Calculated results with some random noise added

α-Al2O3, complex of magnesium replacing an aluminum atom and a vacancy on the aluminum site by approximate HSE06 (remark: Mg_Al–v_Al(-4) may not be converged; Mg_Al–v_Al can rearrange into a lower defect) → -3/-4 thermodynamic level (from VBM) 2.99 eV